Estimates, from a fitted model

Columns: ML-estimated bulk modulus B [GPa]; ML-estimated mean atomic volume [Å³]; ML-estimated formation enthalpy [eV/atom]; ML-estimated elastic modulus [gigapascals]; ML-estimated Debye temperature [K]
FeP2S4: 30 19.85 -0.36 48.9 280
Cd3Ga4S9: 47 22.5 -0.9 59 260
Si26Ru15: 210 13.63 -0.53 287 590
EuYGe4N7 (P6_3mc, #186): 150 13.06 -0.72 206 490
Hf3Bi4S12: 38 23.7 -1.0 53 200
Ba2ZrSi2O8: 90 14.87 -3.5 118 410
Ir0.11Ru0.89: 320 13.65 -0.01 493 520
Sr2C3: 59 19.22 -0.17 51 300
Ce3MgBi5: 58 30.1 -0.8 61 160
O0.6Au0.4Sn: 61 20.2 -0.75 62 190
Ni5Si4I2O12: 78 13.33 -2.0 115 420
Zn2MnH6: 42 8.84 -0.01 60 370
Zn2CdAgF7: 80 12.98 -2.3 69 300
CaPb2S3: 53 25.3 -1.2 75 230
Eu0.4Y0.6RhGe3: 100 18.90 -0.71 111 270
CaSMn2O8: 65 12.16 -2.1 94 450
Fe2Zn2O5: 180 10.68 -1.7 176 500
MgSe0.5O0.5: 90 15.20 -2.3 130 460
Ba6La2As2Ru3O20: 100 15.01 -2.6 110 330
Ho2Os3O9: 190 11.98 -2.1 203 380
Ta3Co2H17C4Cl2O9: 28 10.56 -1.0 37.7 300
CsEuO2: 70 19.74 -2.7 85 250
NbFe2ReO8: 140 11.58 -2.0 153 440
Sm2Ti2S7: 80 20.2 -1.9 97 330
InBCr: 140 12.92 -0.12 195 430
CdSiSb2: 56 29.2 -0.03 64 220
NdMnAsO0.98F0.02: 74 18.39 -2.1 96 290
TiV2: 140 15.28 -0.04 82 290
SrTiSi3O9: 120 12.69 -3.2 164 600
ZrGe0.0376C0.9024: 210 13.47 -1.1 381 690
GaO4N3: 20 14.12 -0.50 24.8 250
VRuP: 220 12.96 -0.75 282 480